Machine-learning estimates, not calculations

[ML-HSE06] 3C-SiC, zirconium on the carbon site paired with an iron interstitial (remark: shallow levels aren't counted): transition level for +3/+2 relative to the VBM = 0.26 eV
[ML-HSE06] monoclinic HfO2, Fe at a Hf site beside a Cu_Hf substitution (remark: shallow levels aren't counted): transition level above valence band (0/-1) = 0.99 eV
[ML-HSE06] θ-Al2O3, nearest-neighbor pair of a V_Al vacancy and substitutional silver on the aluminum sublattice (remark: shallow levels aren't counted): ε(0/-1) referenced to the valence band edge = 1.18 eV
[estimated HSE06] monoclinic Ga2O3, Fe_i defect adjacent to the C-on-Ga substitution (remark: shallow levels aren't counted): +4/+3 level relative to the VBM = 0.12 eV
[surrogate HSE06] cubic BN, complex of substitutional Ge on the B sublattice and a Zr atom occupying a B site (remark: shallow levels aren't counted): E(0/-1) − E_VBM = 5.38 eV
[estimated HSE06] baddeleyite (ZrO2), As occupying one O site as a nearest neighbour of W substituting for Zr (remark: shallow levels aren't counted): ε(+4/+3) referenced to the valence band edge = 1.71 eV
[ML-predicted HSE06] wurtzite AlN in P63mc, manganese substituting for aluminum beside a C_N substitution (remark: shallow levels aren't counted): 0/-1 ionization level above the VBM = 2.3 eV